Machine-learning estimates, not calculations

With surrogate r2SCAN+rVV10, we obtain for Cu3Au(111) in contact with BaWO4(101) (remark: this method failed a lab check: a work of adhesion's change between two substrates) a work of separation of 0.52 J/m². Calculations on a film of MgB2(10-11) [P6/mmm] on TiSi2(111) [Fddd] with surrogate r2SCAN+rVV10 yield a work of separation of 2.02 J/m². With surrogate r2SCAN+rVV10, we obtain for Pm-3m TbHg(110) on P-31c Ti6O(10-10) a work of separation of 2.96 J/m². With surrogate r2SCAN+rVV10, we obtain for I4/mcm Ta2Ni(110) on P63mc CdSe(0001)A (remark: this method failed a lab check: work of separation) a work of separation of 2.76 J/m².